Predictions of a model fitted to DFT for possibly hypothetical materials (not simulated directly):

We ran ML-r2SCAN+rVV10 on trigonal SrMg2As2(0001) with an orthorhombic Rb2PtS2(001) overlayer (remark: this method failed a lab check) and found that its ideal work of separation (W_sep) is 0.4 J/m^2.

We ran an ML model of a learned potential on glassy Si0.51Ta0.29Al0.2O1.131N0.609 and found that its specific mass is 4.4 g/cm^3.

When crystalline NbZr/a-HfSiO4 is calculated with ML-r²SCAN (remark: a learned potential made the glass; this method failed a lab check), the metal gate effective work function is 3.9 eV.

When monolayer BiOBr on Pb(111) is calculated with ML-r2SCAN+rVV10, the unrelaxed interfacial cleavage energy is 0.3 J/m^2.

We ran ML-r²SCAN on a-Fe65B24Sc7W4 (remark: a learned potential made the glass) and found that its per-atom formation energy is 0.0 eV per atom.

We ran ML-HSE06 on the Lu vacancy in LuLaTe3 in P21/m (remark: further charges may be stable) and found that its E(0/-) - E_VBM is 0.1 eV.

We ran ML-r²SCAN on Au2Al2Sc5Zr2Hf3 in I-4m2 and found that its ΔH_f is -0.4 eV per atom.

We ran ML-r2SCAN with hybrid band edges on a-Mg0.5Y0.5O1.07N0.12 deposited on InAlAs2 (remark: a learned potential made the glass; this method failed a lab check) and found that its conduction band discontinuity (barrier for electrons) is 1.4 eV.

We ran ML-r2SCAN+rVV10 on Ga2BeSiN4 in I-42m (temperature: 300) and found that its direction-averaged phonon thermal conductivity of the isotopically pure crystal at 300 K from the Boltzmann transport equation with r2SCAN is 95 W/(m·K).

When crystalline Sn3V/a-ZrO2 is calculated with ML-r²SCAN (remark: a learned potential made the glass; this method failed a lab check), the metal gate effective work function is 4.1 eV.

When Si on P's site in Cu3SnP7 in P21/m (in the growth that favours it most) is calculated with ML-r2SCAN with HSE06 band edges (remark: further charges may be stable), the defect formation energy E^f for a mid-gap Fermi level is 0.7 eV.

When Co2Si on ZnO(10-10) is calculated with ML-r2SCAN with HSE06 band edges (remark: this method failed a lab check), the Schottky barrier Φ_n is -0.1 eV.

We ran ML-r2SCAN+D3 on glassy Si20Ga9Ge71 (remark: a learned potential made the glass) and found that its ΔE_form is -0.3 eV per atom.

We ran ML-HSE06 on a Li interstitial defect in Pt2RbS3 in R-3m (remark: further charges may be stable) and found that its E(+/0) - E_VBM is 1.9 eV.

When P-3c1 Mg4Nb2O9(0001) on Fm-3m Cu(111) is calculated with ML-r2SCAN+rVV10 (remark: this method failed a lab check), the ideal work of separation (W_sep) is 0.9 J/m^2.

We ran ML-r2SCAN with HSE06 band edges on a Ga-on-As antisite defect in GaAs in F-43m (remark: further charges may be stable) and found that its E(+/0) - E_VBM is 0.2 eV.

We ran ML-r²SCAN on a (001)-oriented Zn2IrCa surface in Cmcm and found that its vacuum work function is 3.8 eV.

When interstitial Hf in Pb2Pt3Tl2HfO11 in Pbca (in the growth that favours it most) is calculated with ML-r2SCAN with HSE06 band edges (remark: further charges may be stable), the defect formation energy E^f for a mid-gap Fermi level is 5.4 eV.

When NiYO3 in R-3 is calculated with ML-r2SCAN+U, the ε(0) is 20.

We ran ML-HSE06 on KNiMo2O8 in C2/m and found that its optical permittivity ε_opt is 3.6.

When the Li vacancy in NbLi7O6 in Cm is calculated with ML-HSE06 (remark: further charges may be stable), the E(0/-) - E_VBM is 0.8 eV.

We ran ML-r2SCAN+rVV10 on glassy Ge33Bi55Se12 (remark: a learned potential made the glass) and found that its Young's modulus E is 33 GPa.

We ran an ML model of an optimally tuned hybrid with spin-orbit coupling on Mn2Sc2S5 in P2/m and found that its estimated E_g is 2.2 eV.

When PtRhFeGe2 in Fmmm is calculated with ML-r²SCAN, the estimated E_g is 0.0 eV.

When BiGaP2S3O3 in C2/m is calculated with ML-r2SCAN+U, the ΔH_f is -1.1 eV per atom.

When W alloyed with Ge (T = 600 K) is calculated with ML-r²SCAN, the Gibbs energy of GB segregation is -1.5 eV.

We ran ML-HSE06 on interstitial Y in TaYO4 in P2/c (remark: further charges may be stable) and found that its E(0/-) - E_VBM is 5.1 eV.

When AuNi3La2As4 in P-4m2 is calculated with ML-r²SCAN, the plasma frequency ω_p is 3.3 eV.

When an isolated W solute atom in Zr in P63/mmc is calculated with ML-r²SCAN, the E_sol relative to the pure solute element is 1.4 eV.

We ran ML-r2SCAN+rVV10 on the (001) surface of SrY6PuCON6 in P4/mmm and found that its surface energy γ is 0.9 J/m^2.

When BaSrTi2O6 in Fddd is calculated with ML-r2SCAN+U and HSE06, the ε(0) is 93.

When amorphous Al52Hf26Mg22 oxide is calculated with ML-r2SCAN+rVV10 (remark: a learned potential made the glass), the gravimetric density is 5.2 g/cm^3.